{"compound": "Fm-3m Co2FeAl(100) on R32 Ni3Se2(10-11)", "method": "ML-r²SCAN+rVV10", "remark": "this method failed a lab check", "separation work [J/m²]": 2.80}
{"compound": "I-42m Zr3GeO8(101) on Pm-3m BaSnO3(110)", "method": "ML-r²SCAN+rVV10", "remark": "this method failed a lab check", "separation work [J/m²]": 1.97}
{"compound": "NdBO3(101) on ZrTe2(0001)", "method": "ML-r²SCAN+rVV10", "remark": "this method failed a lab check", "separation work [J/m²]": 0.37}
{"compound": "Pa-3 RuS2(100) on P-43m Cu3VSe4(110)", "method": "ML-r²SCAN+rVV10", "remark": "this method failed a lab check", "separation work [J/m²]": 1.00}
{"compound": "SrTiO3(100) on ScAl3(111), fit 3", "method": "ML-r²SCAN+rVV10", "remark": "this method failed a lab check", "separation work [J/m²]": 1.81}
{"compound": "LiPb(11-20) on Si(110), fit 2", "method": "ML-r²SCAN+rVV10", "remark": "this method failed a lab check", "separation work [J/m²]": 1.55}
{"compound": "HoTe(100) on NiAl(111), fit 3", "method": "ML-r²SCAN+rVV10", "remark": "this method failed a lab check", "separation work [J/m²]": 2.04}
{"compound": "In(001) on LaCuO2(01-12)", "method": "ML-r²SCAN+rVV10", "remark": "this method failed a lab check", "separation work [J/m²]": 0.63}